Estimates, from a fitted model

# ML-estimated modulus of elasticity [GPa]; ML-estimated average atomic volume [Å³]; ML-estimated formation energy [eV/atom]
Ni-Pd compound Ni$_{0.84}$Pd$_{0.16}$ (Fm-3m, no. 225) | 199 11.61 -0.03
Dy2ZnGe2 | 143 20.9 -0.80
ZrNbMoTiWC$_{5}$ | 461 11.04 -0.62
Fe-Cu compound Fe$_{0.4}$Cu$_{0.6}$ | 141 12.04 0.10
Y-Nb-Fe compound Y$_{0.9}$Nb$_{0.1}$Fe$_{2}$ | 118 16.41 -0.11
mercury cadmium nitride (Hg$_{0.6}$Cd$_{2.4}$N$_{2}$) | 90 15.68 0.30
Fe-Mn-Ni compound FeMnNi (Fm-3m, no. 225) | 151 12.58 -0.11
Ti0.46V0.54C | 485 9.70 -0.76
Pt-Fe compound PtFe$_{2}$ | 163 13.63 -0.15
Zr0.84Ti0.16B2 | 519 9.99 -1.06
sodium titanium rhenium oxide (Na$_{10}$TiRe$_{2}$O$_{14}$) | 90 12.02 -2.08
KSrLaTe3 | 36.4 37.8 -1.71
Ta-Fe compound Ta$_{0.3}$Fe$_{0.7}$ | 277 12.96 -0.14
Ta$_{5}$SiB$_{2}$ | 411 13.81 -0.68
V$_{2}$GaC MAX phase | 278 11.96 -0.49
zinc zirconium nickel antimonide (ZnZrNi$_{2}$Sb$_{2}$) | 128 18.34 -0.60